Estimated by a model fitted to DFT

| formula | method | remark | separation work [J/m^2] |
|---|---|---|---|
| ZrSiS(001) [P4/nmm]/ZnTiO3(10-14) [R-3] interface | ML-r²SCAN+rVV10 | this method failed a lab check: work of separation | 0.34 |
| Nb5Se4(100) [I4/m]/Mo5Ge3(110) [I4/mcm] interface | ML-r²SCAN+rVV10 | - | 1.59 |
| Cu2GeTe3(101) [Imm2]/ZrO2(101) [P42/nmc] interface | ML-r²SCAN+rVV10 | this method failed a lab check: work of separation | 0.76 |
| RbF(100) [Fm-3m]/ZrSe3(001) [P21/m] interface | ML-r²SCAN+rVV10 | - | 0.22 |